Surrogate-model predictions

{"formula": "wurtzite ZnO", "case": "In_Zn-Cr_i pair", "xc": "surrogate HSE06", "remark": "shallow levels aren't counted", "transition level above valence band (+2/+1) [eV]": 1.73}
{"formula": "MgO", "sg": "Fm-3m", "case": "vacancy of O next to interstitial Mn", "xc": "estimated HSE06", "remark": "shallow levels aren't counted", "transition level above valence band (+6/+5) [eV]": 0.12}
{"formula": "α-Al2O3", "sg": "R-3c", "case": "first-neighbour pair formed by Zr occupying one Al site and a single Mn interstitial", "xc": "surrogate HSE06", "remark": "shallow levels aren't counted", "E(+4/+3) − E_VBM [eV]": 1.25}
{"formula": "crystalline InGaZnO4, with Ga and Zn ordered in rows", "case": "scandium replacing a gallium atom next to a zinc vacancy", "xc": "ML-HSE06", "remark": "shallow levels aren't counted", "transition level above valence band (+1/0) [eV]": 1.13}
{"formula": "monoclinic ZrO2", "case": "Ba-on-Zr substitution with the La-on-Zr substitution as its nearest neighbour", "xc": "estimated HSE06", "remark": "shallow levels aren't counted", "transition level above valence band (-1/-3) [eV]": 1.87}
{"formula": "zinc-blende GaP", "case": "1NN complex of W on the Ga sublattice with the Li-on-Ga substitution", "xc": "ML-estimated HSE06", "remark": "shallow levels aren't counted", "ε(-1/-2) above the valence band maximum [eV]": 2.1}
{"formula": "anatase TiO2", "case": "C substituting for O next to Mg at a Ti site", "xc": "estimated HSE06", "remark": "shallow levels aren't counted", "transition level above valence band (+2/0) [eV]": 3.44}
{"formula": "hafnon, HfSiO4", "case": "Br_O-Mo_Hf pair", "xc": "surrogate HSE06", "remark": "shallow levels aren't counted", "transition level above valence band (+2/+1) [eV]": 2.71}
{"formula": "diamond", "case": "Be on C's site next to interstitial Cl", "xc": "ML-HSE06", "remark": "shallow levels aren't counted", "0/-1 level relative to the VBM [eV]": 2.09}
{"formula": "β-Ga2O3", "case": "Al at a site normally held by Ga paired with the F interstitial at nearest-neighbour distance", "xc": "ML-HSE06", "remark": "shallow levels aren't counted", "position of the 0/-1 level above the VBM [eV]": 1.37}
{"formula": "diamond cubic Si", "sg": "Fd-3m", "case": "interstitial F next to a Li_i interstitial", "xc": "surrogate HSE06", "remark": "shallow levels aren't counted", "+2/0 ionization level above the VBM [eV]": 0.29}
{"formula": "α-quartz SiO2", "case": "Fe occupying one Si site directly beside Ga substituting for Si", "xc": "surrogate HSE06", "remark": "shallow levels aren't counted", "ε(-1/-2) − E_V [eV]": 3.65}
{"formula": "o-HfO2", "sg": "Pca21", "case": "tungsten replacing a hafnium atom paired with zirconium at a hafnium site", "xc": "ML-predicted HSE06", "remark": "shallow levels aren't counted", "transition level above valence band (+1/0) [eV]": 3.46}
{"formula": "zircon, ZrSiO4", "case": "Mo substituting for Zr and a vacancy left by a missing O atom on neighbouring sites", "xc": "estimated HSE06", "remark": "shallow levels aren't counted", "transition level above valence band (+4/+3) [eV]": 1.88}
{"formula": "wurtzite GaN", "case": "I_N substitution paired with an extra, interstitial Ga atom", "xc": "ML-estimated HSE06", "remark": "shallow levels aren't counted", "transition level for +5/+3 relative to the VBM [eV]": 1.44}
{"formula": "3C-SiC", "case": "Sc on Si's site next to interstitial K", "xc": "estimated HSE06", "remark": "shallow levels aren't counted", "location of ε(+1/0) above the valence band edge [eV]": 0.11}